Estimates, from a fitted model

# ML-estimated volume per atom [Å³/atom]; ML-estimated total thermal conductivity [W/(m K)]; ML-estimated Debye temperature Θ_D [K]
BaCu$_2$Ge$_2$ 20.2 31 290
Ag$_2$Ba$_2$MgO$_2$Se$_2$ 20.2 1.4 249
AgGe$_5$H$_3$O$_3$ (space group No. 14) 15.55 1.9 246
GdFe3(BiO3)4 13.30 1.8 317
Al5S5Br (space group Pmn21) 21.9 2.1 323
Ba$_2$Cl$_2$NiO$_2$ 19.92 1.9 257
B2Hf2O9Sr2 12.62 3.2 445
La$_2$O$_7$Tc$_2$ 12.89 3.5 437
Eu$_2$Ge$_9$Lu 20.4 11 280
AuHO$_8$S$_2$ 13.15 3.0 228
CeO$_6$Se$_2$ 15.52 1.8 264
Sb2C15I2Cl8O 21.2 1.7 150
Se$_{12}$Zr$_7$ 24.2 5.5 236
H6PtC6P2Cl2 13.76 2.5 203
FeH$_2$C$_2$NClF$_3$ 13.63 1.8 245
ClN$_3$Se$_4$Tb$_6$ 22.4 2.1 251